compound & space group & system & functional & remark & result \\
\hline
Hf4MgCrFe3B7 & P1 & (100) surface & ML-r²SCAN & - & surface formation energy 2.52 J m⁻² \\
Mn$_{3}$Ta$_{5}$O (0001) surface & P6$_{3}$/mcm, #193 & - & ML-r²SCAN & - & WF 3.96 eV \\
GaN$_{3}$H$_{9}$F$_{3}$ & Pnma, #62 & - & ML-r2SCAN+rVV10 & - & effective mass of a hole (m*$_{h}$) 4.6 m₀ \\
AuPd$_{3}$Ca$_{4}$ (131) surface & C2/m, #12 & - & ML-r²SCAN & - & WF 2.97 eV \\
Ba$_{2}$CaB$_{2}$O$_{6}$ & C2/m, #12 & K substitutional on Ba ($\mathrm{K_{Ba}}$), at the defect's most favorable μ limit & ML-r2SCAN with HSE06 band edges & further charges may be stable & ΔH$_{f}$ (E$_{F}$ = E$_{VBM}$ + E$_{g}$/2) -0.87 eV \\
Cs7RbNp4Tl4Br21Cl3 & R3 & - & ML-HSE & - & estimated band gap 3.46 eV \\
ZnCu5Sn3Te8Pt2 & R-3 & - & ML-r²SCAN & without LO-TO splitting & highest optical phonon frequency at Γ 193 cm⁻¹ \\
Ni3Sb on InGaAs2(110) & - & - & ML-r2SCAN with HSE06 band edges & this method failed a lab check & φ$_{Bn}$ -0.06 eV \\
AuPdTe$_{3}$ (01-18) surface & R-3m, #166 & - & ML-RPBE & - & oxygen adsorption energy calculated with the RPBE functional 1.78 eV \\
Ta$_{2}$S$_{3}$ & C2/m, #12 & Ta and S on each other's sites, charge: 0 & ML-r2SCAN+rVV10 & - & formation energy of a pair of neighbouring anti-site defects 7.13 eV \\
amorphous Si$_{46}$Sn$_{8}$Te$_{32}$Se$_{14}$ & - & - & ML-r²SCAN & a learned potential made the glass & static k value 14.1 \\
amorphous Ge$_{54}$Ga$_{13}$Sb$_{25}$S$_{8}$ & - & - & ML-r2SCAN+rVV10 & a learned potential made the glass & Young's modulus (Y) 62 GPa \\
Pt$_{3}$LaO$_{8}$ & P6$_{3}$mc, #186 & - & ML-r²SCAN & - & plasma frequency ω$_{p}$ 0.54 eV \\
Tb2CoSi2 & C2/m & - & ML-r²SCAN & - & formation energy from the elements -0.76 eV per atom \\
SnMnNa₂O₄ & P2/c & - & ML-r2SCAN+U, with HSE06's ε∞ & - & ε$_{s}$ 11.1 \\
AuZn$_{3}$Al$_{12}$Y$_{6}$Ca$_{2}$ & P4, #75 & - & ML-r²SCAN & - & rigidity modulus 49 GPa \\
IrSr$_{2}$Si$_{2}$ & C2/m, #12 & - & ML-r²SCAN & - & rigidity modulus 34.9 GPa \\
LiCo2O4 & Fd-3m & - & ML-r²SCAN & - & estimated band gap 0.00 eV \\
AuPd$_{2}$Ti$_{3}$SiN$_{2}$ (001) surface & P2/m, #10 & - & ML-r²SCAN & - & meta-GGA (r2SCAN) adsorption energy for *F -0.38 eV \\
ZrNb2C2 & Immm & (001) surface & ML-r²SCAN & - & WF 2.48 eV \\
Be$_{5}$Sb$_{2}$Te$_{4}$ & I4$_{1}$/amd, #141 & - & ML-r²SCAN & - & lattice contribution to the thermal conductivity at 300 K (directional average, single isotope per element, r2SCAN + BTE) 35 W/m-K \\
titanium containing dissolved palladium at 550 kelvin & - & - & ML-r²SCAN & - & free energy change per solute atom on segregation from the bulk to grain boundaries -0.33 eV \\
Ga$_{2}$EuTe$_{2}$Se$_{2}$O$_{12}$ & P2/m, #10 & - & ML-r2SCAN, quasi-harmonic to first order & - & average linear CTE at 300 K (r2SCAN) 12.0 ppm/K \\
GaCsO$_{2}$ & Pbca, #61 & T = 300 K & ML-r²SCAN & - & lattice thermal conductivity κ$_{pure}$ of isotopically pure material 1.16 W/m-K \\
SiSe (silicon monoselenide) & I4mm, #107 & (101) slab & ML-r²SCAN & - & surface formation energy 0.22 J m⁻² \\
K$_{2}$NaAlF$_{6}$ (dipotassium sodium hexafluoroaluminate) & R-3m, #166 & (01-12) slab, from the bulk band edges & ML-HSE & - & ionization potential 8.17 eV \\
Ba$_{2}$Te$_{2}$O$_{5}$ & Pm, #6 & - & ML-r²SCAN & - & effective mass of a hole (m*$_{h}$) 0.91 m₀ \\
FeTlS$_{2}$ & C2/m, #12 & - & ML-HSE & - & high-frequency dielectric constant 6.96 \\
GaCsH$_{3}$ & C2/m, #12 & - & ML-r²SCAN & - & estimated band gap 3.53 eV \\
Hf2Ta2O9 & Amm2 & - & ML-r²SCAN & - & bulk modulus K 201 GPa \\
Cu$_{3}$Sr$_{2}$O$_{4}$Cl$_{2}$ (103) surface & I4/mmm, #139 & - & ML-r²SCAN & - & surface formation energy 0.69 J m⁻² \\
amorphous Ge13Si4Se83 & - & - & ML-r2SCAN+D3 & a learned potential made the glass & per-atom formation energy -0.08 eV per atom \\